Properties predicted by machine learning for real and hypothetical materials (not first-principles results).

Crystal & Theory & Remark & Work of separation [J/m²] \\
\hline
I4/mmm In(110) on Fm-3m LiF(100) & ML-r2SCAN+rVV10 & this method failed a lab check & 0.25 \\